# Surrogate-model predictions for real and hypothetical materials (not simulated directly)

crystal  symmetry  system  functional  remark  result
(010)-oriented ordered Zn0.125Cd0.5Hg0.375Te0.25S0.75 surface  C2/c  -  ML-DFT-r2SCAN  -  ionisation energy 5.8 eV
ordered CuBSe0.5S1.5  C2  bromine replacing selenium  ML-r2SCAN with HSE06 band edges  further charges may be stable  trap level Et − Ev (0/1-) 2.1 eV
HfTi4Sb  Cm  -  ML-DFT-r2SCAN  -  formation energy -0.2 eV atom⁻¹
BaSi2TeO8  C2/m  O vacancy, in the growth that favours it most  ML-r2SCAN with HSE06 band edges  further charges may be stable  ΔHf (EF = E_VBM + Eg/2) 2.0 eV